Surrogate-model predictions

| formula | case | method | remark | result |
|---|---|---|---|---|
| ferroelectric orthorhombic HfO2 | first-neighbour pair formed by the N-on-O substitution and N substituting for O | ML-estimated HSE06 | shallow levels aren't counted | depth of the +3/+2 level below the CBM 4.36 eV |
| c-In2O3 | H_i interstitial beside arsenic replacing an indium atom | ML-HSE06 | shallow levels aren't counted | ε(+3/+1) above the valence band maximum 1.78 eV |